Estimates from a network trained on simulations for real and hypothetical materials (not calculations):

Within ML-r2SCAN, a neutral yttrium monovacancy in YGa (space group Cmcm) (Y-rich) is found to have a unrelaxed formation energy of 3.73 eV.
Nd$_5$Co$_{21}$B$_4$ (space group P6/mmm) was studied in ML-r2SCAN, where its sunlight absorbed by an opaque piece equals 37.8 %.